Estimated by a model fitted to DFT

2H-MoS2, Sc at a site normally held by Mo paired with an interstitial K atom at nearest-neighbour distance by ML-HSE06 (remark: shallow levels aren't counted) => transition level above valence band (0/-1) 0.27 eV